# Values estimated by a neural network for possibly hypothetical materials (not simulated directly)

compound & space group & system & method & remark & result \\
\hline
SrTiN2(001)/Ba2SnO4(001) & - & - & ML-r²SCAN+rVV10 with HSE06 band edges & - & valence band discontinuity ΔE_v (positive if higher in SrTiN2) 2.23 eV \\
InAlTeO6 & P42nm & (100) surface & ML-r2SCAN & - & surface energy γ 1.38 J m⁻² \\
triclinic C10H11Br3O3 & P-1 & - & ML-r²SCAN+rVV10 & - & electron effective mass m* 6.0 m₀ \\
Be5Au contact on H-terminated diamond(111) & - & - & ML-r2SCAN & - & interfacial energy 0.43 J m⁻² \\
interface of BaTiO3 with LaYO3 grown on PrScO3(001) & - & - & an ML model of a dielectric-dependent hybrid+SOC & this method failed a lab check & valence band discontinuity ΔE_v (positive if higher in BaTiO3) 0.40 eV \\
orthorhombic Co1 Ir1 V2 & Pmm2 & - & ML-r2SCAN & - & intraband plasma frequency 3.38 eV \\
Al3Hf/amorphous Al2O3 gate stack, with 2 O/nm² at the interface & - & - & ML-r2SCAN & a learned potential made the glass & work of separation W_sep without relaxation 1.99 J m⁻² \\
monoclinic P8 Si4 Ta1 V2 & C2/c & - & ML-r2SCAN & - & modulus of elasticity in shear 62 GPa \\
CaLa4Mg & P4/mmm & - & ML-r2SCAN & - & intraband plasma frequency 2.55 eV \\
orthorhombic As1 P4 Sn5 & Immm & - & ML-r2SCAN & - & bulk modulus B_0 80 GPa \\
amorphous Na42P8Se50 & - & - & ML-r²SCAN+rVV10 & a learned potential made the glass & gravimetric density 3.93 g/cc \\
hexagonal Mn1 Pd5 & P-62m & (20-21) facet & ML-r²SCAN+rVV10 & - & E_vac − E_F 4.88 eV \\
orthorhombic Cl2 N16 O14 Ra3 W2 Zr15 & Ama2 & - & ML-r2SCAN & - & modulus of elasticity in shear 42.0 GPa \\
amorphous Ga0.5Ta0.5O1.45N0.36/Ge & - & - & ML-r²SCAN with hybrid band edges & a learned potential made the glass; this method failed a lab check & conduction band discontinuity (barrier for electrons) 1.49 eV \\
BaZn3O4 & P-43m & - & ML-r2SCAN & - & effective mass of holes 1.96 m₀ \\
amorphous Ni63Mo21P16 alloy & - & - & ML-r2SCAN & a learned potential made the glass & gravimetric density 8.73 g/cc \\